Estimated by a model fitted to DFT

1. cuprite Cu2O, Ga on Cu's site next to Ga on O's site: ML-predicted HSE06 (remark: shallow levels aren't counted) +3/+1 thermodynamic level (from VBM) 0.05 eV